# Properties predicted by machine learning for known or invented materials (not simulated directly)

CsI5 in #63 by ML-HSE -> predicted bandgap 1.88 eV
NaCl-type YbP by ML-r²SCAN -> plasma frequency 3.02 eV
gallium phosphide (001)/VNi2Ga interface by ML-r2SCAN with HSE06 band edges (remark: this method failed a lab check) -> n-SBH 1.10 eV
Ca2SiO4 in I4/mmm, F on O's site, in the growth that favours it most by ML-r2SCAN with HSE06 band edges (remark: further charges may be stable) -> formation energy ΔE_f with the Fermi level at the center of the bandgap 0.15 eV
Cu2SnGeSb2S2 in Pmn21 by ML-r²SCAN -> heat of formation -0.17 eV per atom
chromium (110)/monolayer hafnium diselenide junction by ML-r2SCAN+rVV10 -> ideal work of separation (unrelaxed) 1.88 J/m^2
RaCd2V2O8 in #142 by ML-r2SCAN+U -> electron band mass 4.6 mₑ
Al0.44Si0.3B0.21W0.05O1.72 glass by ML-r2SCAN with HSE06's shift (remark: a learned potential made the glass; this method failed a lab check) -> predicted Tauc bandgap E_g 5.28 eV
F-terminated diamond (001)/rhodium silicide interface by ML-r2SCAN with HSE06 band edges (remark: this method failed a lab check) -> n-SBH 1.62 eV
LaDy2Hf3Sb3O18 in #1 by ML-HSE -> clamped-ion dielectric permittivity ε(∞) 3.96
glassy Ni-Fe (30 at.% Fe, balance Ni) by ML-r²SCAN (remark: a learned potential made the glass) -> formation energy relative to the pure elements 0.05 eV per atom
RbHoCdS3 in Cmcm by ML-r2SCAN and r2SCAN+rVV10 -> clamped-ion dielectric permittivity ε(∞) 4.54
LaWO4 (150) in #63, from the bulk band edges by ML-HSE -> VBM depth below vacuum 4.73 eV
Si0.44K0.42B0.14O1.3 glass by ML-r²SCAN (remark: a learned potential made the glass) -> static k value 5.89
Pd(111) on RhSi(001) (FeSi structure) by ML-r2SCAN+rVV10 (remark: this method failed a lab check) -> reversible work per unit area to separate the interface into two free surfaces 3.78 J/m^2
ordered Mg0.5Zn0.5Te in #115, Al(Zn) by ML-r2SCAN+rVV10 with HSE06 band edges (remark: further charges may be stable) -> donor level (+/0) above E_v 2.51 eV
Hf6Cr5GeB6 in #123 by ML-r²SCAN -> heat of formation -0.54 eV per atom
La7Co2Zn (102) in #127 by ML-r²SCAN -> work function 2.80 eV
Sr4GeAs2P6 in P42/nmc by ML-r2SCAN+rVV10 -> electron band mass 0.47 mₑ
KPaGeBr4O2 in #2 by ML-r2SCAN+rVV10 -> electron band mass 30 mₑ
BaPt2Se3 in P4bm by ML-r2SCAN+rVV10 -> heat of formation -1.00 eV per atom
TaAl2S2 in bilayer form by ML-r2SCAN+rVV10 (remark: this method failed a lab check) -> energy per unit area required to separate the layers 0.324 J/m^2
Td-MoTe2/monolayer α-In2Se3 (tetrahedral indium down) junction by ML-r2SCAN+rVV10 -> ideal work of separation (unrelaxed) 0.24 J/m^2
MgAl2GeN4 in #121, Ag(Ge) by an ML model of the study of a defect (r2SCAN, against HSE06's band edges) (remark: further charges may be stable) -> defect formation energy at mid-gap under the most favorable growth conditions 6.39 eV